hexagonal LaO3Tl [P63/mmc], (10-11) surface plane by ML-r²SCAN -> occupied surface-state energy relative to the VBM 0.25 eV
GaLi2CoH8 [P-3m1] by ML-r2SCAN + spin-orbit coupling -> SOC-corrected r2SCAN band gap 2.4 eV
RbClO4 [Pnma] by ML-r²SCAN -> hole effective mass along [001] 18 m0
trigonal BiO6SbTi [P-31c] by ML-r²SCAN -> energy separation between the two highest valence bands 1.09 eV
tetragonal IrSn5Sr [P4/mmm] by ML-r²SCAN -> lattice vibrational free energy at 200 K -17 meV per atom
monoclinic O6SiSn2 [P21] by ML-r²SCAN -> lattice vibrational free energy at 200 K 74 meV per atom
tetragonal AuSb2Y [P4/nmm] by ML-r²SCAN -> L* (CIELAB colour) 80
BiSc6O12 [R-3] by ML-r²SCAN -> L* (CIELAB colour) 38
monoclinic CeLiTe2 [Pm] by ML-r2SCAN+rVV10 shifted to the HSE06 gap -> photovoltaic efficiency limit of a 0.5 μm film from direct optical transitions 14 %
trigonal Br6EuHf [P-31m] by ML-r2SCAN+rVV10 -> in-plane (ab) hole effective mass 48 m0
YHfO4 [P21/c] by ML-r²SCAN -> ZPVE 62 meV per atom
tetragonal GaNbZn [P4/nmm] by ML-r²SCAN -> ρ × λ (worst axis) 43 ×10⁻¹⁶ Ω m²